| Crystal | Theory | Remark | Unrelaxed interfacial separation energy per unit area [J/m2] |
|---|---|---|---|
| HfO2 covered by CoNi, interfacial oxygen 4.5 nm⁻² | ML-r2SCAN meta-GGA | a learned potential made the glass | 2.61 |
| ZrO2 covered by Tc3Mo, interfacial oxygen 7 nm⁻² | ML-r2SCAN meta-GGA | a learned potential made the glass | 2.79 |
| Al2O3 covered by Bi3Nb, interfacial oxygen 4.5 nm⁻² | ML-r2SCAN meta-GGA | a learned potential made the glass | 1.70 |
| Al2O3 covered by Pt3Os, interfacial oxygen 7 nm⁻² | ML-r2SCAN meta-GGA | a learned potential made the glass | 1.65 |
| largely disordered MoTl on amorphous ZrO2 with 4.5 O/nm² between them | ML-r2SCAN meta-GGA | a learned potential made the glass | 2.14 |
| HfO2 covered by crystalline W3TcC4 | ML-r2SCAN meta-GGA | a learned potential made the glass | 1.65 |
| ZrO2 covered by largely disordered AuZr, interfacial oxygen 7 nm⁻² | ML-r2SCAN meta-GGA | a learned potential made the glass | 4.12 |
| ZrO2 covered by largely disordered PtY | ML-r2SCAN meta-GGA | a learned potential made the glass | 4.14 |
| crystalline Sc3MoN4 on amorphous Al2O3 with 2 O/nm² between them | ML-r2SCAN meta-GGA | a learned potential made the glass | 3.41 |
| Al2O3 covered by Pt3Fe, interfacial oxygen 4.5 nm⁻² | ML-r2SCAN meta-GGA | a learned potential made the glass | 1.98 |
| HfO2 covered by crystalline Mo3ScN4 | ML-r2SCAN meta-GGA | a learned potential made the glass | 2.17 |
| SiO2 covered by AuZr | ML-r2SCAN meta-GGA | a learned potential made the glass | 1.39 |
| Al2O3 covered by crystalline Nb3PtN4 | ML-r2SCAN meta-GGA | a learned potential made the glass | 1.35 |
| HfSiO4 covered by Mn, interfacial oxygen 4.5 nm⁻² | ML-r2SCAN meta-GGA | a learned potential made the glass | 1.48 |
| HfSiO4 covered by Hf3Y | ML-r2SCAN meta-GGA | a learned potential made the glass | 2.85 |
| Hf3Mo on amorphous HfO2 | ML-r2SCAN meta-GGA | a learned potential made the glass | 3.74 |
| ZrO2 covered by Lu3Ir | ML-r2SCAN meta-GGA | a learned potential made the glass | 4.17 |
| HfO2 covered by Pt3Pb | ML-r2SCAN meta-GGA | a learned potential made the glass | 0.79 |
| Al2O3 covered by Ba3Mo | ML-r2SCAN meta-GGA | a learned potential made the glass | 2.42 |
| crystalline W3Ta on amorphous Al2O3 | ML-r2SCAN meta-GGA | a learned potential made the glass | 2.79 |
| Al2O3 covered by crystalline Re3MoC4, interfacial oxygen 4.5 nm⁻² | ML-r2SCAN meta-GGA | a learned potential made the glass | 2.26 |
| InTc on amorphous ZrO2 | ML-r2SCAN meta-GGA | a learned potential made the glass | 0.50 |
| ZrO2 covered by Fe3Mg, interfacial oxygen 2 nm⁻² | ML-r2SCAN meta-GGA | a learned potential made the glass | 2.95 |
| ZrO2 covered by crystalline W3Ti, interfacial oxygen 4.5 nm⁻² | ML-r2SCAN meta-GGA | a learned potential made the glass | 3.68 |
| HfO2 covered by Mo3Sn | ML-r2SCAN meta-GGA | a learned potential made the glass | 0.97 |
| TiRe on amorphous HfO2 | ML-r2SCAN meta-GGA | a learned potential made the glass | 3.68 |
| crystalline MoZrN2 on amorphous ZrO2 with 2 O/nm² between them | ML-r2SCAN meta-GGA | a learned potential made the glass | 4.41 |
| HfO2 covered by PtRu, interfacial oxygen 2 nm⁻² | ML-r2SCAN meta-GGA | a learned potential made the glass | 2.06 |
| ZrO2 covered by crystalline Ta3HfC4 | ML-r2SCAN meta-GGA | a learned potential made the glass | 2.16 |
| crystalline ZrAlN2 on amorphous Al2O3 with 2 O/nm² between them | ML-r2SCAN meta-GGA | a learned potential made the glass | 3.31 |
| SiO2 covered by YMo | ML-r2SCAN meta-GGA | a learned potential made the glass | 2.72 |
| Al2O3 covered by largely disordered AlPt | ML-r2SCAN meta-GGA | a learned potential made the glass | 2.19 |